These calculated values have been blurred a little, so none is exact

Compound; Symmetry; System; Method; Remark; Result
silicon; -; interstitial C atom as a nearest neighbour of the Pt-on-Si substitution; approximate HSE06; Pt_Si–C_i can rearrange into a lower defect; complex binding energy, Pt_Si(-1) + C_i(0) → Pt_Si–C_i(-1) 1.56 eV
rock-salt MgO; -; nearest-neighbour configuration of the Al_Mg substitutional defect and the O monovacancy; approximate HSE06; -; binding energy evaluated at the valence band's top -1.26 eV
bixbyite In2O3; Ia-3; Mg on In's site next to Ti on In's site; approximate HSE06; -; defect-pair binding energy for Mg_In(-1) + Ti_In(+1) → Mg_In–Ti_In(0) 0.68 eV
Hf0.5Zr0.5O2 in hafnia's polar orthorhombic form, with Hf and Zr in alternate (001) planes; -; Al replacing a Hf atom next to Y on the Hf site; approximate HSE06; the host may rearrange around Al_Hf–Y_Hf(0); energy released by the reaction Al_Hf(0) + Y_Hf(0) → Al_Hf–Y_Hf(0) 0.99 eV
wurtzite AlN; -; S on N's site next to a vacancy of Al; approximate HSE06; "S_N–v_Al can rearrange into a lower defect; v_Al can rearrange into a lower defect"; pair binding energy (S_N(+1) + v_Al(-1) → S_N–v_Al(0)) 2.65 eV
SiGe, ordered as zinc blende (the real alloy is random); -; As_Si substitution paired with substitutional B on the Ge sublattice; approximate HSE06; -; E_B (neutral) 1.63 eV
beta-Si3N4; P63/m; Si_N substitutional defect adjacent to a single B atom replacing Si; approximate HSE06; "B_Si–Si_N(0) can rearrange into a lower defect; B_Si–Si_N can rearrange into a lower defect"; binding energy of the neutral pair 4.78 eV
monoclinic HfO2; -; substitutional Y on the Hf site in the first coordination shell of substitutional C on the O site; approximate HSE06; -; fixed-charge binding energy (q = -2) -0.08 eV
α-quartz SiO2; -; complex of B occupying one Si site and an interstitial Cu atom at nearest-neighbour separation; approximate HSE06; -; binding energy associated with B_Si(0) + Cu_i(+1) → B_Si–Cu_i(+1) 2.05 eV
diamond-cubic Ge; Fd-3m; Si at a site normally held by Ge and a single N atom replacing Ge on neighbouring sites; approximate HSE06; -; association energy for N_Ge(0) + Si_Ge(0) → N_Ge–Si_Ge(0) 0.1 eV
4H-SiC; P63mc; O_C-Sc_Si complex; approximate HSE06; -; Fermi-level-dependent binding energy at the valence band's top 2.02 eV
wurtzite GaN; P63mc; H at an interstitial site in the first coordination shell of As substituting for N; approximate HSE06; -; neutral complex dissociation energy 0.02 eV
cubic BN; -; N vacancy with S at a site normally held by N as its nearest neighbour; approximate HSE06; "S_N–v_N can rearrange into a lower defect; v_N can rearrange into a lower defect"; Fermi-level-dependent binding energy at the valence band's top -1.49 eV
baddeleyite (ZrO2); -; N on O's site next to Y on Zr's site; approximate HSE06; -; binding energy (positive if they attract) (N_O(+5) + Y_Zr(-1) → N_O–Y_Zr(+4)) 1.22 eV
zinc-blende GaSb; -; silicon on the antimony site paired with silicon replacing an antimony atom; approximate HSE06; -; binding energy (positive if they attract) (Si_Sb(-1) + Si_Sb(-1) → Si_Sb–Si_Sb(-2)) -0.11 eV
hafnon, HfSiO4; -; F on the O sublattice with substitutional F on the O site as its nearest neighbour; approximate HSE06; "some electrons of F_O–F_O(-4) may be the host's own; the host may rearrange around F_O(-1)"; fixed-charge binding energy (q = -4) -0.33 eV
zinc-blende CdTe; F-43m; interstitial H next to interstitial H; approximate HSE06; -; binding energy in the neutral charge state 2.5 eV
bulk 2H-MoS2; -; O on S's site next to Ti on Mo's site; approximate HSE06; -; stabilization energy of the pair in O_S(0) + Ti_Mo(-2) → O_S–Ti_Mo(-2) 0.26 eV
diamond (C); -; N_C substitution beside B on the C site; approximate HSE06; -; binding energy for E_F pinned at the conduction band's bottom 0.24 eV
rutile TiO2; P42/mnm; Ga atom occupying a Ti site next to a H interstitial; approximate HSE06; sensitive to the host's soft mode; binding energy of the neutral pair 3.5 eV
wurtzite ZnO; -; Na substituting for Zn with the Al-on-Zn substitution as its nearest neighbour; approximate HSE06; a level of Na_Zn may be missing; pair binding energy (Al_Zn(+1) + Na_Zn(-1) → Al_Zn–Na_Zn(0)) 0.42 eV
cubic Y2O3; Ia-3; substitutional F on the O site directly beside Ge at a site normally held by Y; approximate HSE06; -; binding energy of the -1 complex 1.71 eV
rutile GeO2; -; complex of a N_O substitution and substitutional N on the O sublattice; approximate HSE06; -; binding energy (positive if they attract) (N_O(-1) + N_O(0) → N_O–N_O(-1)) -0.03 eV
bulk 2H-WSe2; -; substitutional N on the Se site in the first coordination shell of a single Re atom replacing W; approximate HSE06; the donor level of Re_W is probably too deep; neutral binding energy 1.13 eV
crystalline InGaZnO4, with Ga and Zn ordered in rows; -; Ga on Zn's site next to a vacancy of In; approximate HSE06; Ga_Zn–v_In can rearrange into a lower defect; binding energy for Ga_Zn(+1) + v_In(-3) → Ga_Zn–v_In(-2) 0.62 eV
2H-WS2; P63/mmc; N occupying one S site with a single C atom replacing S as its nearest neighbour; approximate HSE06; -; binding energy in the neutral charge state 0.57 eV
zircon, ZrSiO4; -; Al on Si's site next to P on Si's site; approximate HSE06; -; binding energy of the 0 complex 0.53 eV
CuAu-I ordered InGaAs2; -; nearest-neighbor pair of Si in place of one In atom and C at an As site, an ordered alloy; approximate HSE06; C_As–Si_In(0) can rearrange into a lower defect; binding energy in the neutral charge state 1.2 eV
zinc-blende GaP; F-43m; V_Ga-V_P pair; approximate HSE06; "v_Ga can rearrange into a lower defect; v_P can rearrange into a lower defect"; reaction energy gain for v_Ga(0) + v_P(+2) → v_Ga–v_P(+2) 2.34 eV
rhombohedral LaAlO3; R-3c; Sr at a site normally held by La in the first coordination shell of the N_O substitutional defect; approximate HSE06; -; binding energy associated with N_O(+3) + Sr_La(-1) → N_O–Sr_La(+2) 0.4 eV
zinc-blende GaAs; -; O_As-V_As complex; approximate HSE06; "the host may rearrange around O_As–v_As(0); O_As–v_As can rearrange into a lower defect; v_As can rearrange into a lower defect"; complex binding energy, O_As(+1) + v_As(-1) → O_As–v_As(0) 1.19 eV
hexagonal La2O3; -; Sr on the La sublattice with a vacant O site as its nearest neighbour; approximate HSE06; -; pair binding energy for a Fermi level at the conduction band's bottom -0.11 eV